Estimates from a network trained on simulations

We ran ML-r2SCAN+rVV10 on a (12-30)-oriented surface of SrW₃O₃ (P6₃/m, hexagonal) and found that its E_vac − E_F is 3.37 eV.

We ran ML-r2SCAN+D3 on glassy Ge₁₇Ga₁₆Si₄Se₃₉Te₂₄ (remark: a learned potential made the glass) and found that its estimated band gap (tail states excluded) is 1.38 eV.